Approximate values from a learned model for real and hypothetical materials.

Task: estimate the ML-r²SCAN+U result for K₃NiV₂F₉ [P-3m1].
Answer: ρ_calc 3.67 g/cm3

Task: estimate the ML-HSEsol result for Mg8Cd7GeSe8O8 [Cm].
Answer: ρ_calc 4.89 g/cm3